A fitted model's guesses for known or invented materials (not calculations):

GaAs0.6875P0.3125/In0.25Al0.0625Ga0.6875As0.75Sb0.25 on GaAs(001) was studied in ML-HSE06+SOC (remark: this method failed a lab check), where its conduction band offset Ec(In0.25Al0.0625Ga0.6875As0.75Sb0.25) − Ec(GaAs0.6875P0.3125) equals -0.26 eV. Within ML-HSE06+SOC, the interface of GeSn (Sn fraction 0.125) with SiGe (Ge fraction 0.21875) grown on Si0.75Ge0.25(001) (remark: this method failed a lab check) is found to have a conduction band offset Ec(Si0.78125Ge0.21875) − Ec(Ge0.875Sn0.125) of -0.24 eV. GaAs0.5P0.5/GaP on GaAs(001) was studied in ML-HSE06+SOC (remark: this method failed a lab check), where its conduction band offset Ec(GaP) − Ec(GaAs0.5P0.5) equals -0.25 eV. Within ML-HSE06+SOC, the interface of GaAsSb (Sb fraction 0.75) with In0.375Al0.625As0.875Sb0.125 grown on In0.49Ga0.51As(110) (remark: this method failed a lab check) is found to have a conduction band offset Ec(In0.375Al0.625As0.875Sb0.125) − Ec(GaAs0.25Sb0.75) of -0.01 eV.